These calculated values have been blurred a little, so none is exact

formula; space group; system; theory; remark; result
corundum (Al2O3); -; C_O-N_O complex; approximate HSE06; -; energy lowering upon pairing, C_O(0) + N_O(-1) → C_O–N_O(-1) 0.69 eV
HfSiO4; I41/amd; Y on Hf's site next to interstitial H; approximate HSE06; -; 0/-2 level, VBM-referenced 5.73 eV
diamond cubic Si; -; substitutional Au on the Si site in the first coordination shell of a single Al atom replacing Si; approximate HSE06; -; binding energy for E_F pinned at the valence band's top 1.58 eV
β-Ga2O3; -; N_O-Li_i pair; approximate HSE06; -; (+1/0) level measured from the valence band maximum 1.54 eV
InGaZnO4; P2/m; nearest-neighbor pair of a zinc atom occupying a gallium site and zinc at a gallium site, an ordered alloy; approximate HSE06; -; complex binding energy, Zn_Ga(0) + Zn_Ga(+1) → Zn_Ga–Zn_Ga(+1) 0.29 eV
monoclinic ZrO2; -; single Zr vacancy and the Ta-on-Zr substitution side by side; approximate HSE06; "the host may rearrange around Ta_Zr–v_Zr(0); the host may rearrange around v_Zr(-1); v_Zr can rearrange into a lower defect"; binding energy of the 0 complex 0.09 eV
polar orthorhombic HfO2; -; N_O-Y_Hf pair; approximate HSE06; -; E(+2/+1) − E_VBM 1.51 eV
alpha-quartz SiO2; -; B substituting for Si paired with a F atom occupying an O site; approximate HSE06; B_Si–F_O(-2) has rearranged away from the named sites; energy gain upon B_Si(-1) + F_O(-1) → B_Si–F_O(-2) -0.95 eV
wurtzite GaN; -; substitutional Mg on the Ga site and a single F atom replacing N side by side; approximate HSE06; -; binding energy (positive if they attract) (F_N(+2) + Mg_Ga(-1) → F_N–Mg_Ga(+1)) 1.83 eV
4H-SiC; -; Si_C substitutional defect paired with a single Cl atom replacing C at nearest-neighbour distance; approximate HSE06; -; complex binding energy for total charge +2 0.07 eV
zinc-blende ZnSe; -; Al occupying one Zn site as a nearest neighbour of the In-on-Zn substitution; approximate HSE06; -; +2/0 ionization level above the VBM 2.07 eV
SnO; -; diffusing Ru interstitials in charge state +1, tetragonal, unpaired electrons: 1; approximate HSE06; The search reached its limit of time before it had tried every likely hop, so a lower path is likelier than usual; migration energy (within the (0 0 1) plane) 0.95 eV
rutile GeO2; P42/mnm; nearest-neighbour configuration of Sb occupying one Ge site and substitutional Sb on the Ge site; approximate HSE06; -; binding energy for E_F pinned at the conduction band's bottom -0.17 eV
HfZrO4; Pc; La_Zr-W_Hf pair, an ordered alloy; approximate HSE06; -; fixed-charge binding energy (q = 0) 0.46 eV
molybdenite (MoS2); P63/mmc; C at a S site paired with a Re atom occupying a Mo site; approximate HSE06; -; +1/0 level relative to the VBM 0.18 eV
β-Si3N4; -; Hf on Si's site next to a vacancy of N; approximate HSE06; -; -2/-3 level relative to the VBM 5.52 eV